Neural-network predictions for known or invented materials (not first-principles results):

1. NaC10SbF14 [P-1]: ML-r2SCAN+rVV10 shifted to the HSE06 gap refractive index extrapolated to infinite wavelength 1.63
2. Sr6Si2NF [Fm-3m]: ML-r2SCAN shifted to the HSE06 gap refractive index extrapolated to infinite wavelength 3.67
3. Cs3Ba15ScAs14 [R32]: ML-r2SCAN+rVV10 shifted to the HSE06 gap refractive index extrapolated to infinite wavelength 2.85
4. CsNaZrCl6 [C2]: ML-r2SCAN+rVV10 shifted to the HSE06 gap refractive index extrapolated to infinite wavelength 1.66
5. Sr4As2O [I4/mmm]: ML-r2SCAN+rVV10 shifted to the HSE06 gap refractive index extrapolated to infinite wavelength 2.58
6. Ba4Sr2Pb2W3CN12 [P-1]: ML-r2SCAN shifted to the HSE06 gap refractive index extrapolated to infinite wavelength 2.42
7. CaAuScTe3 [Fmm2]: ML-r2SCAN+rVV10 shifted to the HSE06 gap refractive index extrapolated to infinite wavelength 3.44
8. C7H8BNS2 [P212121]: ML-r2SCAN+rVV10 shifted to the HSE06 gap refractive index extrapolated to infinite wavelength 1.90
9. YBeF5 [Immm]: ML-r2SCAN shifted to the HSE06 gap refractive index extrapolated to infinite wavelength 1.379
10. LiLa4NiO8 [Cmmm]: ML-r2SCAN shifted to the HSE06 gap refractive index extrapolated to infinite wavelength 2.14
11. Na2CuSbS3 [P21/c]: ML-r2SCAN shifted to the HSE06 gap refractive index extrapolated to infinite wavelength 2.49
12. Na4SnS4 (sodium tetrathiostannate) [P21/c]: ML-r2SCAN+rVV10 shifted to the HSE06 gap refractive index extrapolated to infinite wavelength 2.01